Estimates, from a fitted model

For each compound: ML-estimated ΔH_f [eV per atom]; ML-estimated modulus of compression [GPa]; ML-estimated volume per atom [Å³]
Rb2CuBr4: -1.41, 14.6, 33.8
Li17P4: -0.61, 29.9, 14.90
Ni₃BeMo₄O₁₆ (nickel beryllium molybdenum oxide): -1.89, 94, 12.39
PrOF: -4.16, 122, 15.18
GeSeO₃: -1.29, 37.8, 14.54
N₂Pd: 0.36, 127, 10.27
RbEuF₃ (rubidium europium fluoride): -3.60, 41.5, 20.4
Sr₅As₃ (strontium arsenide): -1.19, 40.5, 31.7
Zn₂S₃ (zinc sulfide): -0.71, 61, 19.16
Re₀.₁₅W₀.₈₅O₃ (rhenium tungsten oxide): -2.09, 109, 13.90
Ba₅C₃ (barium carbide): -0.10, 20.5, 35.0
MgH0.78F1.22 (space group P42/mnm): -2.55, 81, 10.06
HoMg₂Br₇ (holmium magnesium bromide): -1.94, 18.4, 29.6
InSI: -0.67, 18.8, 31.8
La3Si (space group Pm-3m): -0.48, 41.7, 30.6
MnSnIr2: -0.34, 215, 15.33